{"formula": "Ca4HfZr2Cu2O13", "sg": "P-1", "xc": "ML-r²SCANh", "remark": "without LO-TO splitting", "top zone-centre optical mode [1/cm]": 763}
{"formula": "NaAgC2", "sg": "P4/mmm", "xc": "ML-DFT-r2SCAN", "remark": "without LO-TO splitting", "top zone-centre optical mode [1/cm]": 1899}
{"formula": "Pd3AlB4", "sg": "Pmmm", "xc": "ML-DFT-r2SCAN", "remark": "without LO-TO splitting", "top zone-centre optical mode [1/cm]": 917}
{"formula": "BaPdSeO6", "sg": "P312", "xc": "ML-r²SCAN+U", "remark": "without LO-TO splitting", "top zone-centre optical mode [1/cm]": 682}
{"formula": "Ra3Cr2O9", "sg": "R-3c", "xc": "ML-DFT-HSE06", "remark": "without LO-TO splitting", "top zone-centre optical mode [1/cm]": 880}
{"formula": "SrLaAlO4 (lanthanum strontium aluminate)", "sg": "I4mm", "xc": "ML-DFT-r2SCAN", "remark": "without LO-TO splitting", "top zone-centre optical mode [1/cm]": 644}
{"formula": "Cs2NaTiF6", "sg": "C2/m", "xc": "ML-r²SCAN+U", "remark": "without LO-TO splitting", "top zone-centre optical mode [1/cm]": 519}
{"formula": "NaAgGe6H2O4", "sg": "P21/c", "xc": "ML-DFT-r2SCAN", "remark": "without LO-TO splitting", "top zone-centre optical mode [1/cm]": 2209}